# Properties predicted by machine learning for materials that may not exist

With an ML model of a dielectric-dependent hybrid+SOC, we obtain for the β-AlxIn1−xGaO3 (x = 0.5)/β-Al0.25In0.5Ga1.25O3 heterojunction on β-Al0.5Ga1.5O3(−201) (remark: this method failed a lab check) a valence band offset ΔEv (positive if lower in the second layer) of 0.04 eV.